{"formula": "Sr2PdSi3", "sg": "P6/mmm", "xc": "ML-r²SCAN", "volume-specific absorption cross-section σ_abs/V of a small sphere in H₂O (700–1350 nm) [μm²/μm³]": 10}
{"formula": "La₂Pt₅Bi₃", "sg": "Ibam, No. 72", "xc": "ML-r²SCAN", "volume-specific absorption cross-section σ_abs/V of a small sphere in H₂O (700–1350 nm) [μm²/μm³]": 5.9}
{"formula": "IrCuSb", "sg": "P4/nmm, No. 129", "xc": "ML-r²SCAN", "volume-specific absorption cross-section σ_abs/V of a small sphere in H₂O (700–1350 nm) [μm²/μm³]": 6.7}
{"formula": "Hf2TiZn6Co", "sg": "Imm2", "xc": "ML-r²SCAN", "volume-specific absorption cross-section σ_abs/V of a small sphere in H₂O (700–1350 nm) [μm²/μm³]": 4.9}
{"formula": "Ga₃Mg₃Ir₂Zn", "sg": "P6̄2m, No. 189", "xc": "ML-r²SCAN", "volume-specific absorption cross-section σ_abs/V of a small sphere in H₂O (700–1350 nm) [μm²/μm³]": 4.1}
{"formula": "Ag₃Se₈", "sg": "I4̄3d, No. 220", "xc": "ML-r²SCAN", "volume-specific absorption cross-section σ_abs/V of a small sphere in H₂O (700–1350 nm) [μm²/μm³]": 11}
{"formula": "ZrPd₄Al₃", "sg": "R3̄m, No. 166", "xc": "ML-r²SCAN", "volume-specific absorption cross-section σ_abs/V of a small sphere in H₂O (700–1350 nm) [μm²/μm³]": 5.7}
{"formula": "Sc₂Ga₂Al₃", "sg": "C2/m, No. 12", "xc": "ML-r²SCAN", "volume-specific absorption cross-section σ_abs/V of a small sphere in H₂O (700–1350 nm) [μm²/μm³]": 4.9}